# Estimates from a network trained on simulations for real and hypothetical materials (not calculations)

When glassy 75SiO2·13.6Ga2O3·11.4GeO2 is calculated with ML-r²SCAN (remark: a learned potential made the glass), the static dielectric constant is 5.01.